Rough figures, taken from calculations and perturbed at random.

We consider diffusion of interstitial carbon in Ga<sub>2</sub>O<sub>3</sub> (gallium oxide) (C2/m, No. 12, β-phase, q=0), for which the approximate HSE06 migration barrier along [0 1 0] is about 1.8 eV.
Approximate r²SCAN predicts the migration barrier along [0 0 1] for V<sub>Ti</sub>-mediated Zr<sub>Ti</sub> diffusion in TiO<sub>2</sub> (titanium oxide) (P4<sub>2</sub>/mnm, No. 136, rutile, q=-4) to be 2.07 eV.
For the migration barrier along [0 0 1] of diffusion of interstitial iron in ZrSiO<sub>4</sub> (I4<sub>1</sub>/amd, No. 141, zircon-type, q=+3, unpaired electrons: 5), approximate HSE06 yields 0.6 eV.
Approximate r²SCAN | diffusion of interstitial argon in GaAs (gallium arsenide) (F-43m, No. 216, zinc-blende, q=0) | migration barrier for 3D percolation | about 0.82 eV
Our approximate HSE06 estimate of the migration barrier along [0 0 1] for diffusion of interstitial platinum in TiO<sub>2</sub> (titanium oxide) (P4<sub>2</sub>/mnm, No. 136, rutile, q=+2) is about 0.79 eV.
As for diffusion of interstitial oxygen in C (Fd-3m, No. 227, diamond-cubic, q=0), the migration barrier for 3D percolation with approximate HSE06 comes out at about 3.67 eV.
For diffusion of interstitial titanium in LaAlO<sub>3</sub> (lanthanum aluminum oxide) (R-3c, No. 167, rhombohedral, q=+4) (remark: In r2SCAN a form with the displaced host atom further from the guest, or the host further rearranged, lies up to 0.3 eV below the lowest compact form), we find the approximate HSE06 migration barrier for 3D percolation to be 2.10 eV.
The table lists the approximate r²SCAN migration barrier for 3D percolation for V<sub>Si</sub>-mediated O<sub>Si</sub> diffusion in Si (Fd-3m, No. 227, diamond-cubic, q=0, unpaired electrons: 2) (remark: If the spin changes on the way, to 0 unpaired electrons, the barrier in r2SCAN could be as low as 1.97 eV; If the spin changes on the way, to 0 unpaired electrons, the barrier in HSE06 could be as low as 2.16 eV; In r2SCAN, in the smaller cell, this record's own spin lies at only 1.89 eV at the highest saddle of the path with 0 unpaired electrons) as 2.00 eV.
The entry for V<sub>Ge</sub>-mediated N<sub>Ge</sub> diffusion in Ge (Fd-3m, No. 227, diamond-cubic, q=-1) (remark: At the lowest form or the saddle a carrier is only weakly bound, and spreads over much of the supercell) records the approximate HSE06 migration barrier for 3D percolation as about 2.6 eV.
The approximate HSE06 value of the migration energy for two-dimensional diffusion in the (0 0 1) plane for V<sub>O</sub>-mediated Cl<sub>O</sub> diffusion in SnO (tin oxide) (P4/nmm, No. 129, tetragonal, q=+3) (remark: The lowest form's or the saddle's largest moves, in the smaller cell and then in HSE06, add up to over 0.8 Å, so HSE06's value is less sure) is 0.74 eV.
For the migration barrier for 3D percolation of diffusion of interstitial phosphorus in SiC (F-43m, No. 216, 3C, q=+1, unpaired electrons: 2) (remark: If the spin changes on the way, to 0 unpaired electrons, the barrier in HSE06 could be as low as 2.20 eV), approximate r²SCAN yields about 2.3 eV.
For the migration barrier for 3D percolation for Pt migration by the interstitial mechanism in GaP (F-43m, zinc-blende, charge 0), the approximate HSE06 value is 0.68 eV.
For V<sub>Ti</sub>-mediated Cr<sub>Ti</sub> diffusion in TiSi<sub>2</sub> (titanium silicide) (Fddd, No. 70, C54), the approximate r²SCAN migration barrier along [0 1 1] is about 4.4 eV.
